Estimated by a model fitted to DFT

When TiTe2(0001) [P-3m1]/HfC(100) [Fm-3m] is calculated with ML-estimated r2SCAN+rVV10, the work of separation per unit area is 0.8 J/m².
We ran ML-estimated r2SCAN+rVV10 on Pm-3m LaCd(100) on Pm-3n Nb3Au(100) and found that its work of separation per unit area is 2.7 J/m².